These calculated values have been blurred a little, so none is exact.

In this work, the binding energy (energy cost of separating the pair) for neutral pair from neutral constituents for Sc on Si's site next to Sc on Si's site in 4H-SiC (P63mc) at the approximate HSE06 level is about 0.18 eV.
Approximate r2SCAN+rVV10 with HSE06 band edges puts the valence band offset E_v(film) − E_v(substrate) for Pm-3m Na3OCl(100) on Ia-3 AgSbF6(100) at 2.11 eV.
In approximate r2SCAN, the unrelaxed work of adhesion associated with the amorphous HfO2–crystalline Au3Ta interface (remark: a learned potential made the glass) is about 2.66 J/m2.
With the approximate HSE06 + spin-orbit coupling functional, the ΔE_seg (bulk reference) for B-doped a-Ti0.50Si0.50/Si contact sample 7 (dopant on Si site 4, layer 2, coordination: 1 Ti + 4 Si) works out to about -0.30 eV.
Note on migration of the La interstitial in diamond-cubic carbon (charge state +3) (remark: In r2SCAN, with 2 unpaired electrons, a form that isn't compact lies up to 1.6 eV below the one that the barrier counts from): energy barrier for three-dimensional migration with approximate HSE06 is 2.65 eV.
For the conduction band offset E_c(second layer) − E_c(first layer) for an In0.625Al0.25Ga0.125P/In0.1875Al0.8125As0.4375P0.5625 heterostructure, coherently strained to (110)-oriented GaAs, the approximate HSE06 + spin-orbit coupling value is about 0.1 eV.
The table lists the approximate HSE06 energy barrier for three-dimensional migration for migration of the Hf interstitial in zinc-blende cadmium telluride (charge state +4) as about 2.00 eV.
Approximate r2SCAN | migration of the S interstitial in wurtzite gallium(III) nitride (charge state 0) | migration energy in the (0 0 1) plane | 1.3 eV
For reference, the approximate r2SCAN+rVV10 with HSE06 band edges electron Schottky barrier for an Os(0001) coating on B-type pentoxide-structured Nb2O5(111) is about 0.7 eV.
As for a vacant Cd site paired with a H interstitial in zinc-blende cadmium telluride, the binding energy (energy cost of separating the pair) for E_F at the VBM with approximate HSE06 comes out at 0.62 eV.
The site energy when replacing a host atom in the second germanium atomic layer, with the main interface site taken as zero obtained with approximate r2SCAN for P in place of Ge at the interface of GaAs on Ge(001) (1.55×10¹⁴ per cm²) is 0.01 eV.
Approximate r2SCAN with HSE06 band edges puts the electron Schottky barrier for the V3Ir/Ga2AsP(110) contact (remark: this method failed its lab check) at about 1.29 eV.
Checked the approximate HSE06 + spin-orbit coupling ΔΦ_Bn for an amorphous Ni0.50Si0.50 contact on Si (sample 3) with P in place of the Si atom at site 1 in the film (adjacent to 1 Ni and 3 Si) and got about -0.17 eV.
Result for a vacancy of O next to a vacancy of Ti in rutile TiO2 (P42/mnm) (remark: sensitive to the host's soft mode; the host may rearrange around v_O–v_Ti(0); the host may rearrange around v_Ti(0)), approximate HSE06 level, binding energy (energy cost of separating the pair) for neutral pair from neutral constituents: about 4.56 eV.
[approximate HSE06 + spin-orbit coupling] The valence band offset E_v(first layer) − E_v(second layer) for an In0.0625Al0.5Ga0.4375N/GaN heterostructure, coherently strained to (10−10)-oriented GaN (remark: this method failed a lab check: barrier for holes) is about -0.17 eV.
Method: approximate HSE06; property: ΔE_seg (InP bulk → interface); structure: C in place of As or P at the interface of In0.5Ga0.5As on InP(001) (1.43×10¹⁴ per cm²); value: -0.3 eV.
What does approximate HSE06 give for the binding energy (energy cost of separating the pair) for neutral pair from neutral constituents of a Mg substitutional on Al paired with a Zr substitutional on Al in alpha-aluminum oxide? about 5.6 eV.
